Output of a DFT surrogate for materials that may not exist (not simulated directly).

Task: estimate the ML-r²SCAN+rVV10 result for the ScSe(100)/ZrH₂(101) interface.
Answer: contact potential -0.72 eV

Q: What does ML-r²SCAN+rVV10 give for the In(101)/ZrSi(010) interface?
A: The contact potential is -0.54 eV.

Task: estimate the ML-r²SCAN+rVV10 result for the Ba₃SnO(110)/WC(11-20) interface.
Answer: contact potential -2.94 eV

Task: estimate the ML-r²SCAN+rVV10 result for the TiGe₂(111)/Rh(100) interface.
Answer: contact potential -0.66 eV